Machine-learning estimates, not calculations

* Cr5B3 (101) on top of VRh3 (110): ML-estimated r²SCAN+rVV10 separation work 5.4 J m⁻²
* CuPd (110)/N-ended ε-Fe2N-type ditantalum nitride (11−21) interface: ML-estimated r²SCAN+rVV10 (remark: this method has passed no lab check, and failed one on pairs that react) ideal work of separation (W_sep) 2.6 J m⁻²
* copper zinc germanium selenide (001) on top of silicon disulfide (010): ML-estimated r²SCAN+rVV10 separation work 0.4 J m⁻²
* Y3Ge4 (001) on top of actinium (111): ML-estimated r²SCAN+rVV10 separation work 1.9 J m⁻²